Estimated by a model fitted to DFT

P4/mcc TaTe$_4$(100) grown on Pm$\bar{3}$m Ti$_3$AlC(100) | estimated r2SCAN+rVV10 | work of separation: 1.52 J m-2
Pmmn Cu$_3$Sn(100) grown on I4$_1$/amd LuPO$_4$(100) | estimated r2SCAN+rVV10 (remark: this method failed a lab check: work of separation) | work of separation: 0.44 J m-2
Fd$\bar{3}$m HfW$_2$(111) grown on Pm$\bar{3}$m TmTl(111) | estimated r2SCAN+rVV10 | work of separation: 3.85 J m-2
P63/mmc Sm(0001) on Pnma Sr2Ge(001) | estimated r2SCAN+rVV10 (remark: this method failed a lab check: work of separation) | work of separation: 1.28 J m-2
R-3m CuRhO2(01-12) on Fm-3m NaBr(100) | estimated r2SCAN+rVV10 | work of separation: 0.62 J m-2
Fd$\bar{3}$m HfMo$_2$(110) grown on Cmcm ZrSi$_2$(001) | estimated r2SCAN+rVV10 | work of separation: 4.3 J m-2
P2$_1$/m V$_2$O$_5$(001) grown on P$\bar{3}$m1 CaO$_2$H$_2$(0001) | estimated r2SCAN+rVV10 | work of separation: 0.35 J m-2
Fd-3m YRh2(110) on P21/c Sr2B2O5(001) | estimated r2SCAN+rVV10 (remark: this method failed a lab check: work of separation) | work of separation: 1.51 J m-2
Fm$\bar{3}$m Rh(111) grown on Fm$\bar{3}$m CsH(100) | estimated r2SCAN+rVV10 (remark: this method failed a lab check: work of separation) | work of separation: 1.5 J m-2
Fm$\bar{3}$m Ag(110) grown on R$\bar{3}$m CaGa$_2$As$_2$(11$\bar{2}$0) | estimated r2SCAN+rVV10 (remark: this method failed a lab check: work of separation) | work of separation: 1.35 J m-2
P6$_3$/mcm Ta$_5$N$_6$(10$\bar{1}$0) grown on P$\bar{6}$m2 WC(10$\bar{1}$0) | estimated r2SCAN+rVV10 | work of separation: 4.13 J m-2
Fm$\bar{3}$m SrSe(100) grown on P4/mmm K$_2$PdCl$_4$(001) | estimated r2SCAN+rVV10 | work of separation: 0.25 J m-2
I4/mmm Pt$_2$Si(101) grown on Pnma PbBr$_2$(001) | estimated r2SCAN+rVV10 (remark: this method failed a lab check: work of separation) | work of separation: 0.65 J m-2
Fm-3m Ar(110) on P63mc GaN(11-20) | estimated r2SCAN+rVV10 | work of separation: 0.16 J m-2
Im$\bar{3}$m W(110) grown on I4/mcm Hf$_2$Si(101) | estimated r2SCAN+rVV10 | work of separation: 4.26 J m-2
P63/mcm Zr5Al3C(0001) on Im-3m Li(111) | estimated r2SCAN+rVV10 | work of separation: 1.94 J m-2
F$\bar{4}$3m AlAs(111)A grown on P$\bar{3}$m1 La$_2$O$_2$Se(0001) | estimated r2SCAN+rVV10 | work of separation: 1.85 J m-2
P$\bar{3}$m1 NiTe$_2$(0001) grown on Pm$\bar{3}$m MgAu(110) | estimated r2SCAN+rVV10 | work of separation: 1.02 J m-2
Fd$\bar{3}$m HfW$_2$(110) grown on P4$_2$/mnm IrO$_2$(100) | estimated r2SCAN+rVV10 | work of separation: 5.89 J m-2
P6$_3$mc CdBr$_2$(0001) [4H polytype] grown on C2/c ZnSiO$_3$(100) | estimated r2SCAN+rVV10 | work of separation: 0.33 J m-2
Pmmn RuB2(001) on P6/mmm ZrB2(10-11) | estimated r2SCAN+rVV10 | work of separation: 3.28 J m-2
Cmce Ga(001) grown on Fm$\bar{3}$m YSb(100) | estimated r2SCAN+rVV10 | work of separation: 0.96 J m-2
Pmn2$_1$ Ag$_3$PS$_4$(010) grown on P$\bar{3}$m1 Sm$_2$O$_2$S(0001) | estimated r2SCAN+rVV10 | work of separation: 0.59 J m-2
P$\bar{3}$m1 ZrTe$_2$(0001) grown on Fm$\bar{3}$m CeO$_2$(111) | estimated r2SCAN+rVV10 (remark: this method failed a lab check: work of separation) | work of separation: 0.45 J m-2